Machine-learning estimates (not simulated directly):

Task: estimate the ML-RPBE result for the InZn4NbS6(1 0 -1) surface (space group C2).
Answer: adsorption energy of O by RPBE 0.1 eV

Q: What does an ML model of the study of adsorption in HSE06+D4 (starting from r2SCAN's structures) give for the ZrCa2O4(1 1 1) surface (space group Pbam)?
A: The adsorption energy of H by HSE06+D4 is 0.6 eV.

Task: estimate the ML model of the study of adsorption in HSE06+D4 (starting from r2SCAN's structures) result for the GeO2(1 1 0) surface (space group P42/mnm).
Answer: adsorption energy of OH by HSE06+D4 1.7 eV

Q: What does an ML model of the study of adsorption in HSE06 (starting from r2SCAN's structures) give for the Co5Ta3B2(2 0 1) surface (space group P4/mbm)?
A: The adsorption energy of H by HSE06 is -1.0 eV.